Compound & Symmetry & Method & Estimated onset above band gap [eV] \\
\hline
monoclinic Na$_{2}$KBrF$_{2}$ & P2$_{1}$/m, #11 & ML-r2SCAN+rVV10 shifted to the HSE06 gap & 0.07 \\